Estimated by a model fitted to DFT

MgAg (110) [Pm-3m]/Bi (01-12) [R-3m] interface; ML-r2SCAN+rVV10; work of separation per unit area 1.2 J/m^2
SrPd5 (11-21) [P6/mmm]/ThCl4 (101) [I41/amd] interface; ML-r2SCAN+rVV10 (remark: this method failed a lab check: work of separation); work of separation per unit area 0.7 J/m^2
Pm-3m CoAl(110) on F-43m ErAuSn(110); ML-r2SCAN+rVV10 (remark: this method failed a lab check: work of separation); work of separation per unit area 2.9 J/m^2
R-3m BaTiF6(01-12) on Fd-3m Mg2GeO4(110); ML-r2SCAN+rVV10; work of separation per unit area 1.2 J/m^2
Cmcm HfSi2(021) on Cmcm ZrSi2(010); ML-r2SCAN+rVV10; work of separation per unit area 3 J/m^2
IrO2 (110) [P42/mnm]/Y6WO12 (01-12) [R-3] interface; ML-r2SCAN+rVV10 (remark: this method failed a lab check: work of separation); work of separation per unit area 1.9 J/m^2
Cu15Si4 (100) [I-43d]/RbH (100) [Fm-3m] interface; ML-r2SCAN+rVV10 (remark: this method failed a lab check: work of separation); work of separation per unit area 0.9 J/m^2
MgTe (10-10) [P63mc]/CaGa4O7 (20-1) [C2/c] interface; ML-r2SCAN+rVV10; work of separation per unit area 1.4 J/m^2
La (111)–FeSi-type RhSi (001) interface; ML-r2SCAN+rVV10 (remark: this method has passed no lab check, and failed one on pairs that react); interface separation energy 3 J/m^2
IrGe4 (0001) [P3121]/GaN (100) [F-43m] interface; ML-r2SCAN+rVV10 (remark: this method failed a lab check: work of separation); work of separation per unit area 3.2 J/m^2
Pb(001) on TiAl-ended Ti3AlN(111) (antiperovskite structure); ML-r2SCAN+rVV10 (remark: this method has passed no lab check, and failed one on pairs that react); interface separation energy 1.9 J/m^2
CdSnP2 (110) [I-42d]/ZnGeAs2 (101) [I-42d] interface; ML-r2SCAN+rVV10; work of separation per unit area 1 J/m^2
Fd-3m YIr2(110) on Fd-3m Bi2Ru2O7(110); ML-r2SCAN+rVV10; work of separation per unit area 3.6 J/m^2
Pnma SrRuO3(010) on P42/mnm MoO2(001); ML-r2SCAN+rVV10; work of separation per unit area 1.8 J/m^2
Fm-3m LaS(100) on Pnma Cr3C2(100); ML-r2SCAN+rVV10; work of separation per unit area 2.2 J/m^2
Cr2AlC (10-10) [P63/mmc]/ZnSb (010) [Pbca] interface; ML-r2SCAN+rVV10 (remark: this method failed a lab check: work of separation); work of separation per unit area 1.1 J/m^2